# Estimates from a network trained on simulations for materials that may not exist

With ML-r2SCAN on a learned potential's paths, we obtain for Ni vacancy hopping in LuNi4As2 (P42/mnm) (path: the easiest) a migration energy barrier of 1.09 eV.
Calculations on O vacancy hopping in HfTh3O8 (P-1) (ion charge: -2, path: the easiest) with ML-r2SCAN on a learned potential's paths yield a migration energy barrier of 0.66 eV.
Calculations on migration of the O interstitial in PdMnO2 (R-3m) (path: the easiest) with ML-r2SCAN+U on a learned potential's paths yield a migration energy barrier of 0.95 eV.
With ML-HSE06 on a learned potential's paths, we obtain for Cu vacancy hopping in Cu2Ta2O7 (Fdd2) (ion charge: 2, path: the easiest) a migration energy barrier of 1.40 eV.
With ML-HSE06 on a learned potential's paths, we obtain for O migration by the vacancy mechanism in BeO (F-43m) (charge: -2, path: the easiest) a migration energy barrier of 2.58 eV.
With ML-HSE06 on a learned potential's paths, we obtain for migration of the Ag interstitial in Ag2CdSnS4 (P-1) (ion charge: 1, path: the easiest) a migration energy barrier of 0.18 eV.
With ML-HSE06 on a learned potential's paths, we obtain for Mg migration by the vacancy mechanism in Mg3BiSb (P-1) (charge: 2, path: the easiest) a migration energy barrier of 0.50 eV.
With ML-HSE06 on a learned potential's paths, we obtain for La vacancy hopping in lanthanum gadolinium oxide (Pnma) (ion charge: 3, path: the easiest) a migration energy barrier of 2.92 eV.
Calculations on O vacancy hopping in Sr3Zr2O7 (Cmcm) (ion charge: -2, path: the easiest) with ML-HSE06 on a learned potential's paths yield a migration energy barrier of 0.59 eV.
With ML-r2SCAN on a learned potential's paths, we obtain for Sr migration by the interstitial mechanism in LiSrP (P63/mmc) (charge: 3, path: the easiest) a migration energy barrier of 0.62 eV.
With ML-HSE06 on a learned potential's paths, we obtain for O vacancy hopping in In2HfO5 (C2/c) (ion charge: 2, path: the easiest) a migration energy barrier of 0.79 eV.
Calculations on Y vacancy hopping in YMgZn (Cmcm) (path: the easiest) with ML-r2SCAN on a learned potential's paths yield a migration energy barrier of 0.93 eV.